Surrogate-model predictions

PdAs<sub>2</sub>(111) on Ag(111) by estimated r2SCAN+rVV10 -> work of separation 1.82 J/m²
Pd(001) on ZrO2(210) (polar orthorhombic hafnia structure) by estimated r2SCAN+rVV10 (remark: this method failed a lab check: a work of adhesion's change between two substrates) -> work of separation 1.41 J/m²
WC(10-10) on MgRh<sub>2</sub>O<sub>4</sub>(110) by estimated r2SCAN+rVV10 (remark: this method failed a lab check: work of separation) -> work of separation 2.96 J/m²
FeNi(100) on KCl(110) by estimated r2SCAN+rVV10 (remark: this method failed a lab check: work of separation) -> work of separation 0.68 J/m²
Ti<sub>2</sub>InN(0001) on RbHgF<sub>3</sub>(110) by estimated r2SCAN+rVV10 (remark: this method failed a lab check: work of separation) -> work of separation 4.35 J/m²
P63/mmc RhTe(10-10) on P63/mmc NiSb(0001) by estimated r2SCAN+rVV10 -> work of separation 1.76 J/m²
Pnna BiTaO4(010) on R-3c Cr2O3(01-12) by estimated r2SCAN+rVV10 -> work of separation 1.23 J/m²
Fddd TiSi2(010) on I4/mcm Ni2B(110) by estimated r2SCAN+rVV10 -> work of separation 4.33 J/m²
Mo<sub>2</sub>C(010) on ZrH<sub>2</sub>(101) by estimated r2SCAN+rVV10 -> work of separation 3.09 J/m²
MoB(001) on Ga(100) by estimated r2SCAN+rVV10 -> work of separation 2.55 J/m²
P4/mmm MnIr(112) on Pm-3m MgPd(111) by estimated r2SCAN+rVV10 -> work of separation 3.54 J/m²
film of AgMg(110) on Ga<sub>2</sub>O<sub>3</sub>(11−20) (corundum structure) by estimated r2SCAN+rVV10 (remark: this method failed a lab check: a work of adhesion's change between two substrates) -> work of separation 1.6 J/m²
TaNi<sub>2</sub>(112) on BaI<sub>2</sub>(001) by estimated r2SCAN+rVV10 (remark: this method failed a lab check: work of separation) -> work of separation 0.89 J/m²
ZnSb<sub>2</sub>O<sub>6</sub>(100) on RbCaF<sub>3</sub>(100) by estimated r2SCAN+rVV10 -> work of separation 0.84 J/m²
film of Li(110) on Ti-terminated Ti<sub>2</sub>SnC(0001) (211 MAX structure) by estimated r2SCAN+rVV10 (remark: this method has passed no lab check, and failed one on pairs that react) -> work of separation 2.04 J/m²
Fd-3m Si(110) on R-3m NaYS2(10-14) by estimated r2SCAN+rVV10 -> work of separation 0.78 J/m²